## rhombohedral La3YTi4O14 (R-3m, rhombohedral)
ML-r2SCAN results
Debye temperature θ_D: 609 K